Estimates from a network trained on simulations for real and hypothetical materials (not first-principles results)

Formula	Symmetry	Case	Functional	Remark	Result
interface between crystalline AlV and alumina, with 7 O/nm² at the interface	-	-	ML-r2SCAN	a learned potential made the glass	unrelaxed interfacial separation energy per unit area 1.86 J/m^2
interface between Be₃Tl and alumina	-	-	ML-r2SCAN	a learned potential made the glass	unrelaxed interfacial separation energy per unit area 1.88 J/m^2
LiGaGeS₄	I4̄	-	ML-r2SCAN+rVV10	-	enthalpy of formation -0.84 eV per atom
film of zirconium ditelluride (0001) on praseodymium bromide (101̄0)	-	-	ML-r2SCAN+rVV10 with HSE06 band edges	this method failed a lab check; 4f levels left out	n-type barrier height 1.53 eV
Ba₂ZnSn	Fm3̄m	-	ML-r2SCAN	-	K0 27.1 GPa
VRh₂O₆ (110)	P4₂/mnm	-	ML-r2SCAN+rVV10	-	surface energy σ 1.41 J/m^2
interface of GaP₀.₁₈₇₅As₀.₈₁₂₅ with Ga₀.₁₂₅Al₀.₈₇₅As, pseudomorphic on InP(001)	-	-	ML-HSE06 + SOC	this method failed a lab check	VBO (GaAs₀.₈₁₂₅P₀.₁₈₇₅ relative to Al₀.₈₇₅Ga₀.₁₂₅As) 0.48 eV
amorphous Si56In26Na18 oxide	-	-	ML-r2SCAN+rVV10	a learned potential made the glass	modulus of elasticity in tension 66 GPa
amorphous tantalum silicon lanthanum oxide (Ta₀.₆₃Si₀.₂₃La₀.₁₄O₂.₂₄₅)	-	-	ML-r2SCAN	a learned potential made the glass	static dielectric constant 14.6
interface of barium titanate with lead metastannate, pseudomorphic on PbSnO₃(001)	-	-	an ML model of a dielectric-dependent hybrid + SOC	this method failed a lab check	VBO (BaTiO₃ relative to PbSnO₃) -0.24 eV
strontium chloride (111) grown on barium orthovanadate (0001)	-	-	ML-r2SCAN+rVV10 with HSE06 band edges	-	VBO (SrCl₂ relative to Ba₃V₂O₈) -2.17 eV
CaMo₂O₄	F4̄3m	-	ML-HSE06	-	enthalpy of formation -2.14 eV per atom
osmium(0001)/4H-structured silicon carbide (101̄0) interface	-	-	ML-r2SCAN+rVV10	this method failed a lab check	interfacial work of separation 3.58 J/m^2
Hf₃Si₂ on aluminum nitride (0001̄)	-	-	ML-r2SCAN	-	energy per unit interface area 2.23 J/m^2
Lu2SnO5	Cmcm	interstitial Sn	ML-DD-RSH-CAM	further charges may be stable	ε(0/1−) − Ev 5.89 eV
GeSe₂	Fdd2	I on the Se site	ML-r2SCAN+rVV10 with HSE06 band edges	further charges may be stable	ε(0/1−) − Ev 1.55 eV
lanthanum disilicate (011) grown on tungsten diselenide (0001)	-	-	ML-r2SCAN+rVV10 with HSE06 band edges	-	VBO (La₂Si₂O₇ relative to WSe₂) -0.72 eV
C26H31NO4	P1	-	ML-r2SCAN+rVV10	without LO-TO splitting	top zone-centre optical mode 3152 cm⁻¹
a-AlSiON (34.3 at.% Al, 6.5 at.% Si, 48.5 at.% O and 10.7 at.% N)	-	-	ML-r2SCAN with HSE06's shift	a learned potential made the glass; this method failed a lab check	estimated optical band gap Eg from the Tauc plot 5.17 eV
Sr₂AlSbO₅	Pca2₁	-	ML-r2SCAN	-	me* 1.00 m0
Ga₄SiSnGe₃Se₆	Pmma	-	ML-r2SCAN and HSE06	-	ion-clamped dielectric constant 8.7
Ir	Fm3̄m	dilute limit of Ag doping	ML-r2SCAN	-	solution energy relative to the elemental solute 1.61 eV
W	Pm3̄n	dilute limit of Mn doping	ML-r2SCAN	-	solution energy relative to the elemental solute 0.48 eV
Sc₃Zn₄Ge₂	P6̄2m	-	ML-r2SCAN	-	enthalpy of formation -0.61 eV per atom